Nd substituting for Y in cubic Y2O3 (yttria) (Ia-3, No. 206) was studied in ML-HSE06 hybrid DFT (remark: further charges may be stable; 4f levels left out), where its transition level above valence band (+1/0) equals 0.48 eV.